Formula & Symmetry & Functional & Hole mass [m_e] \\
\hline
RbZnIO$_6$ & P$\bar{4}$2$_1$m & ML-DFT-r2SCAN & 7 \\
Mn$_8$O$_{10}$Br$_3$ & P1 & ML-r2SCAN+U & 9 \\